Estimates, from a fitted model

Table. ML-estimated band gap [electron-volts].
K0.2Cs3.8SnCl6 | 4.01
Al2SnSiS6 (space group Fdd2) | 2.60
LiBiOS | 1.39
Sr2GdAsSe6 | 1.47
SrZrHgS4 (space group Ama2) | 2.52
Ca2ZnP1.94As0.06 | 1.80
TbNbS4 | 1.62
Pb0.4Ca0.3Sr0.3Mo0.99W0.01O4 | 3.49
BaSrTeF | 2.54
AgSnIrS4 | 1.13
TeMo2S3 | 1.55
Ti0.9P0.1S3 | 1.05
BaBiBrO2 | 3.48
TlBi0.19Sb0.81Te2 | 0.19
Mg(YS2)2 | 3.31
Te0.08Zr0.92GeO3 | 3.04
Sc0.8Ca0.2N | 1.42
Cs0.2Rb1.8CoSe2 | 1.92
SnTe0.5S0.5 | 0.65
PbTe0.6Se0.21Ni0.14S0.05 | 0.32
Al1.3Sb0.7Te0.3 | 1.44
LiCaAs | 1.79
Na3Pr3Sb4Se16 | 1.21
BrF | 2.71